{"compound": "Nb9Mo2Se6S17", "space_group": "P4/mmm", "method": "ML-r2SCAN+rVV10", "interband contribution to ε_2 at 2 eV": 7.0}